Estimated by a model fitted to DFT

## alpha-alumina, Mg_Al-Be_Al complex
ML-hybrid DFT (HSE06) results
remark: shallow levels aren't counted
transition level below conduction band (0/-1): 6.76 eV

## baddeleyite-type hafnium oxide, K_i-Lu_Hf complex
estimated hybrid DFT (HSE06) results
binding energy (positive if they attract) (Fermi level at mid-gap): 0.35 eV

## diamond cubic silicon [Fd-3m, #227], Li_i-Li_i complex
estimated hybrid DFT (HSE06) results
binding energy (positive if they attract) (Li_i(+1) + Li_i(+1) + 2 e⁻ → Li_i–Li_i(0)): -0.03 eV

## m-zirconia, Te_O-Mg_Zr complex
ML-predicted hybrid DFT (HSE06) results
binding energy (positive if they attract) (Mg_Zr(0) + Te_O(+2) → Mg_Zr–Te_O(+2)): 3.48 eV

## zinc-blende gallium arsenide [F-43m, #216], Na_i-Se_As complex
ML-hybrid DFT (HSE06) results
binding energy (positive if they attract) (Se_As(+1) + Na_i(+1) + 2 e⁻ → Se_As–Na_i(0)): -0.06 eV

## alpha-quartz silica, N_O-Cu_Si complex
estimated hybrid DFT (HSE06) results
remark: shallow levels aren't counted
transition level above valence band (+2/+1): 0.7 eV

## carbon [Fd-3m, #227], Ti_C-Al_C complex
ML-predicted hybrid DFT (HSE06) results
binding energy (positive if they attract) (between neutral defects): 1.54 eV

## molybdenite (molybdenum disulfide) [P6_3/mmc, #194], Li_i-Cu_Mo complex
ML-estimated hybrid DFT (HSE06) results
remark: shallow levels aren't counted
transition level above valence band (0/-1): 0.32 eV

## α-quartz germanium dioxide [P3_121, #152], Mg_Ge-In_Ge complex
ML-predicted hybrid DFT (HSE06) results
binding energy (positive if they attract) (In_Ge(0) + Mg_Ge(+1) → In_Ge–Mg_Ge(+1)): 1.8 eV

## zinc-blende aluminum arsenide, interstitial S (S_i) diffusion, charge state 0
estimated DFT (r2SCAN) results
migration barrier: 1.3 eV

## CuAu-I ordered In0.5Ga0.5As [P-4m2, #115], Zn_In-Ti_Ga complex, compositionally ordered alloy
ML-predicted hybrid DFT (HSE06) results
binding energy (positive if they attract) (Fermi level at the valence band's top): 0.28 eV

## wurtzite GaN [P63mc], Na on Ga's site next to S on N's site
estimated hybrid DFT (HSE06) results
binding energy (positive if they attract) (between neutral defects): 3.55 eV

## HfZrO4 [Pc], I on O's site next to interstitial H, an ordered alloy
ML-estimated hybrid DFT (HSE06) results
remark: shallow levels aren't counted
transition level above valence band (+8/+6): 0.24 eV

## 4H-silicon carbide [P6_3mc, #186], Ti_Si-Sn_Si complex
estimated hybrid DFT (HSE06) results
remark: shallow levels aren't counted
transition level above valence band (0/-1): 3.02 eV

## wurtzite ZnO, As substituting for O adjacent to K substituting for Zn
ML-estimated hybrid DFT (HSE06) results
binding energy (positive if they attract) (As_O(+3) + K_Zn(+1) → As_O–K_Zn(+4)): 3.97 eV

## zinc-blende SiGe [F-43m], In on Si's site next to P on Ge's site, an ordered alloy
estimated hybrid DFT (HSE06) results
binding energy (positive if they attract) (Fermi level at the conduction band's bottom): 0.78 eV

## InP [F-43m], Bi migration by the interstitial mechanism, zinc-blende, charge +3
ML-DFT (r2SCAN) results
migration barrier: 1.38 eV

## 2H-aluminum nitride, Zr_Al-Sr_Al complex
ML-estimated hybrid DFT (HSE06) results
binding energy (positive if they attract) (between neutral defects): 4.05 eV

## zinc-blende ZnS, Te_S-Sn_Zn complex
ML-estimated hybrid DFT (HSE06) results
binding energy (positive if they attract) (Sn_Zn(+2) + Te_S(0) → Sn_Zn–Te_S(+2)): 0.18 eV

## BN [F-43m], P on N's site next to Sb on B's site
estimated hybrid DFT (HSE06) results
binding energy (positive if they attract) (P_N(0) + Sb_B(0) → P_N–Sb_B(0)): 0.61 eV

## germanium-I, interstitial vanadium adjacent to substitutional C
ML-estimated hybrid DFT (HSE06) results
binding energy (positive if they attract) (C_Ge(0) + vanadium_i(+1) → C_Ge–vanadium_i(+1)): 0.26 eV

## zinc-blende GaSb [F-43m], interstitial H next to interstitial Li
surrogate hybrid DFT (HSE06) results
binding energy (positive if they attract) (H_i(+1) + Li_i(+1) → H_i–Li_i(+2)): -0.08 eV

## zircon-type ZrSiO4, Ti_Zr-Mg_Si complex
ML-estimated hybrid DFT (HSE06) results
remark: shallow levels aren't counted
transition level above valence band (0/-1): 1.51 eV

## rutile (titanium dioxide), Sr_Ti-Cu_Ti complex
estimated hybrid DFT (HSE06) results
binding energy (positive if they attract) (Cu_Ti(-1) + Sr_Ti(-2) → Cu_Ti–Sr_Ti(-3)): 0.32 eV

## beta-Si3N4 [P63/m], Se on N's site next to Zn on Si's site
ML-estimated hybrid DFT (HSE06) results
binding energy (positive if they attract) (Fermi level at the conduction band's bottom): -0.39 eV

## beta-Ga2O3 [C2/m], Zr on Ga's site next to interstitial C
ML-estimated hybrid DFT (HSE06) results
binding energy (positive if they attract) (Fermi level at the host's own trapped hole's level): -0.8 eV

## bixbyite indium oxide [Ia-3, #206], Sr_In-S_O complex
ML-predicted hybrid DFT (HSE06) results
remark: shallow levels aren't counted
transition level below conduction band (+5/+3): 1.46 eV